orthorhombic Li4Hf2NbGaCu3 in No. 59 | ML-r²SCAN | interband ε2 (1.5 eV) 25